Learned estimates of DFT results for materials that may not exist (not calculations):

## Ca2La2SiNi (No. 8)
ML-r2SCAN meta-GGA results
bulk modulus: 30.2 GPa